These calculated values have been blurred a little, so none is exact

approximate HSE06 hybrid DFT predicts that an In atom occupying a Ga lattice site complexed with a Li atom occupying a Ga lattice site in beta-Ga2O3 (space group No. 12) (remark: the host may rearrange around In_Ga–Li_Ga(+1)) has a (+/0) level relative to the valence band maximum of 0.66 eV. approximate HSE06 hybrid DFT gives a N atom occupying an O lattice site complexed with a Sc vacancy defect in C-type Sc2O3 a binding energy Eb ((N_O–Vac_Sc)•• formed from N_O•• + Vac_Sc×, positive = bound) of 5.33 eV. approximate HSE06 hybrid DFT predicts that antisite Ga on the As sublattice complexed with a S atom occupying an As lattice site in cubic GaAs has a binding energy Eb ((Ga_As–S_As)× formed from Ga_As′ + S_As•, positive = bound) of 0.24 eV. approximate HSE06 hybrid DFT predicts that a Si atom occupying a Hf lattice site complexed with an O self-interstitial in monoclinic HfO2 has a (2+/+) level relative to the valence band maximum of 0.34 eV. approximate HSE06 hybrid DFT predicts that a La atom occupying a Zr lattice site complexed with a Mg atom occupying a Hf lattice site in HfZrO4 (space group No. 7) (ordered alloy) (remark: the host may rearrange around La_Zr–Mg_Hf(+2); the host may rearrange around La_Zr–Mg_Hf(+1)) has a (2+/+) level relative to the valence band maximum of 0.68 eV. approximate HSE06 hybrid DFT gives Cl on O's site next to Zn on Cu's site in Cu2O (space group Pn-3m) (remark: Cl_O–Zn_Cu(+2) is lower with its parts further apart) a (2+/+) level's depth below the conduction band minimum of 2.02 eV. approximate HSE06 hybrid DFT predicts that a N atom occupying an O lattice site complexed with an O vacancy defect in HfSiO4 (space group No. 141) has a binding energy Eb ((N_O–Vac_O)′′′ formed from N_O′ + Vac_O′′, positive = bound) of 0.04 eV. approximate HSE06 hybrid DFT predicts that a Ge atom occupying a Ga lattice site complexed with a Sc atom occupying a Ga lattice site in wurtzite GaN (space group No. 186) has a binding energy Eb (neutral pair from neutral constituents, positive = bound) of -0.2 eV. approximate HSE06 hybrid DFT gives interstitial F in Si-I a (+/-) level's depth below the conduction band minimum of 0.69 eV. approximate HSE06 hybrid DFT gives Al on Ga's site next to N on O's site in InGaZnO4 (space group P2/m) (an ordered alloy) (remark: the host may rearrange around N_O(+2)) a binding energy Eb ((Al_Ga–N_O)•• formed from Al_Ga× + N_O••, positive = bound) of 0.32 eV. approximate r2SCAN meta-GGA predicts that migration of the N_Si–Vac_Si pair in 4H-SiC (charge state +1) (remark: In r2SCAN a form with the empty site further from the guest, or the host further rearranged, lies up to 0.9 eV below the lowest compact form; In r2SCAN the search met a form with two or more host atoms on other elements' sites, 7.3 eV under the path's top; The program warned of excitonic_instability at the lowest form or on the highest hop, so an electronic state may not be the lowest; At the highest saddle the closed shell isn't the lowest electronic state) has an E_mig within the (0 0 1) plane of 6.34 eV. approximate HSE06 hybrid DFT gives a C atom occupying a N lattice site complexed with a C atom occupying a N lattice site in BN (space group No. 216) a binding energy Eb (neutral pair from neutral constituents, positive = bound) of 1.41 eV. approximate HSE06 hybrid DFT gives a S atom occupying an As lattice site complexed with a Si atom occupying a Ga lattice site in CuAu-type InGaAs2 (ordered alloy) a binding energy Eb ((S_As–Si_Ga)•• formed from S_As• + Si_Ga•, positive = bound) of -0.51 eV. approximate HSE06 hybrid DFT predicts that B migration by the vacancy mechanism in C (space group Fd-3m) (diamond-cubic, on C's site, paired with a vacancy of C, charge -2, unpaired electrons: 1) has an Em (3D) of 3.6 eV. approximate HSE06 hybrid DFT predicts that a Ca atom occupying an Al lattice site complexed with a Ca atom occupying an Al lattice site in 2H-AlN has a (-/2-) level relative to the valence band maximum of 2.12 eV. approximate HSE06 hybrid DFT gives an Al atom occupying an Y lattice site complexed with a Ca atom occupying an Y lattice site in cubic Y2O3 a (0/-) level's depth below the conduction band minimum of 4.54 eV.